Values estimated by a neural network for known or invented materials:

| crystal | space group | theory | result |
|---|---|---|---|
| AgAu4Zn2 | I4/mmm | ML-r2SCAN | Poisson ratio 0.406 |
| Pd5Ni4Al4 | I4/m | ML-r2SCAN | θ_D 356 K |